Estimates for ideal, clean interfaces

hexagonal ruthenium(0001)/hexagonal LiPd(10-10) by ML-estimated r2SCAN+rVV10 => work of separation 3.7 J/m²
cubic scandium trialuminide (100)/B2 TiTc(100) by ML-estimated r2SCAN+rVV10 => work of separation 4.6 J/m²